ML estimates for possibly hypothetical materials (not first-principles results)

## non-crystalline Mg29.4La16.5O54.1
ML-r²SCAN with HSE06's shift results
remark: a learned potential made the glass; this method failed a lab check
predicted Tauc gap: 5.0 eV

## junction between LaGaxLu1−xO3 (x = 0.75) and LaLuO3, coherently strained to (001)-oriented PbHf0.25Ti0.75O3
an ML model of a dielectric-dependent hybrid + spin-orbit coupling results
remark: this method failed a lab check
electron barrier from the first layer into the second: 0.8 eV

## amorphous Te71Fe19Sn10 oxide
ML-r²SCAN+rVV10 results
remark: a learned potential made the glass
density: 5.5 g/cm³

## monoclinic MnNiRb2O4 (P2/m)
ML-GW (G0W0 from r²SCAN) results
predicted band gap: 2.0 eV

## tetragonal VRuSc6 (I4/mmm)
ML-r²SCAN results
predicted band gap: 0.0 eV

## cubic W3TeGa3 (I4_132)
ML-r²SCAN+rVV10 results
formation energy: 0.1 eV/atom

## tetragonal Ir2TaHfSr (I-4m2)
ML-r²SCAN results
shear modulus: 47 GPa

## CoSn2/ZnO (000-1) metal-semiconductor junction
ML-r²SCAN results
interface energy: 0.7 J/m²

## ZnS (100) [F-43m] on an Ac2O3 (0001) [P-3m1] substrate
ML-r²SCAN+rVV10 with HSE06 band edges results
valence offset (film less substrate): 0.6 eV

## Ta2Co/GaN (0001) metal-semiconductor junction
ML-r²SCAN with HSE06 band edges results
remark: this method failed a lab check
electron barrier: 0.5 eV

## (1 0 2) orthorhombic tungsten digermanide surface (Pnma)
ML-RPBE results
adsorption energy of N by RPBE: -0.6 eV

## (0001) trigonal LaCs3Sb2O6 surface (P-3m1)
ML-r²SCAN results
ionization energy: 3.5 eV

## AuIn2 (111)–monolayer ZrS3 interface
ML-r²SCAN+rVV10 results
unrelaxed work of separation: 0.4 J/m²

## C9H14N4O4 (P21)
ML-HSE results
predicted band gap: 4.9 eV

## trigonal GaNb2AsTe6 (P3m1)
ML-r²SCAN+rVV10 results
bulk modulus: 34 GPa

## non-crystalline germanium-silicon-tellurium-selenium (9 at.% Ge, 17 at.% Si, 11 at.% Te and 63 at.% Se)
ML-r²SCAN+D3 results
remark: a learned potential made the glass
predicted gap without tail states: 1.7 eV